# Properties predicted by machine learning for real and hypothetical materials (not calculations)

When non-crystalline Al<sub>0.54</sub>Si<sub>0.24</sub>Sc<sub>0.22</sub>O<sub>1.158</sub>N<sub>0.308</sub> is calculated with ML-HSE (remark: a learned potential made the glass), the estimated E<sub>gap</sub> (incl. tail states) is 4.37 eV.

When amorphous As44Sr28La28 oxide is calculated with ML-r²SCAN (remark: a learned potential made the glass), the estimated E<sub>gap</sub> (incl. tail states) is 3.79 eV.

We ran ML-r²SCAN+D3 on non-crystalline Si<sub>11</sub>Se<sub>89</sub> (remark: a learned potential made the glass) and found that its estimated band gap (tail states excluded) is 1.76 eV.

We ran ML-r²SCAN on amorphous Ti64Se30Mg6 oxynitride with 31% N (remark: a learned potential made the glass) and found that its estimated E<sub>gap</sub> (incl. tail states) is 1.88 eV.

When non-crystalline 60.6GeO<sub>2</sub>·21.2Y<sub>2</sub>O<sub>3</sub>·18.2MgO is calculated with ML-HSE (remark: a learned potential made the glass), the estimated E<sub>gap</sub> (incl. tail states) is 4.84 eV.

When non-crystalline Ga<sub>4</sub>Ge<sub>8</sub>Si<sub>14</sub>Se<sub>74</sub> is calculated with ML-HSE (remark: a learned potential made the glass), the estimated band gap (tail states excluded) is 2.42 eV.

We ran ML-HSE on amorphous C29Te49Se22 (remark: a learned potential made the glass) and found that its estimated band gap (tail states excluded) is 1.67 eV.

We ran ML-HSE on non-crystalline 22Y<sub>2</sub>O<sub>3</sub>·41.5TiO<sub>2</sub>·36.6SiO<sub>2</sub> (remark: a learned potential made the glass) and found that its estimated E<sub>gap</sub> (incl. tail states) is 4.55 eV.

When amorphous Si67Al33 oxynitride with 35% N is calculated with ML-r²SCAN (remark: a learned potential made the glass), the estimated E<sub>gap</sub> (incl. tail states) is 3.67 eV.

When non-crystalline Ge<sub>4</sub>As<sub>13</sub>Te<sub>83</sub> is calculated with ML-HSE (remark: a learned potential made the glass), the estimated band gap (tail states excluded) is 1.19 eV.

We ran ML-HSE on non-crystalline 42Ta<sub>2</sub>O<sub>5</sub>·47.3TiO<sub>2</sub>·10.7Y<sub>2</sub>O<sub>3</sub> (remark: a learned potential made the glass) and found that its estimated E<sub>gap</sub> (incl. tail states) is 4.30 eV.

When non-crystalline Si<sub>0.83</sub>Sr<sub>0.17</sub>O<sub>1.4</sub>N<sub>0.287</sub> is calculated with ML-r²SCAN (remark: a learned potential made the glass), the estimated E<sub>gap</sub> (incl. tail states) is 3.63 eV.

We ran ML-r²SCAN+D3 on amorphous Ge24Te76 (remark: a learned potential made the glass) and found that its estimated band gap (tail states excluded) is 0.92 eV.

When amorphous Si88Sc12 oxide is calculated with ML-r²SCAN (remark: a learned potential made the glass), the estimated E<sub>gap</sub> (incl. tail states) is 4.73 eV.

We ran ML-r²SCAN on amorphous As58Y22Al20 oxide (remark: a learned potential made the glass) and found that its estimated E<sub>gap</sub> (incl. tail states) is 3.71 eV.

We ran ML-HSE on non-crystalline Ga<sub>24</sub>Ge<sub>35</sub>As<sub>15</sub>S<sub>26</sub> (remark: a learned potential made the glass) and found that its estimated band gap (tail states excluded) is 1.88 eV.